Predictions of a model fitted to DFT:

When P63/mmc Ti(10-10) on P63/mmc La(0001) is calculated with ML-r2SCAN+rVV10, the work function of Ti minus that of La is 0.63 eV. We ran ML-r2SCAN+rVV10 on Pm-3m PdCu3(110) on P63/mmc Ti(0001) and found that its work function of PdCu3 minus that of Ti is -0.19 eV.